Estimates, from a fitted model

ML-estimated atomic volume [Å³ per atom]:
Ac4Zn5Si6 22
UPdAl$_2$ 18.8
ThTeH$_2$O$_6$ [No. 62] 12.0
KAcI3 43
UNiTe 22
ThAs$_2$H$_2$CO$_8$ 13.2
CaPaTiBiO$_7$ 13.2
UGe$_{0.98}$Si$_{0.02}$Au [No. 194] 21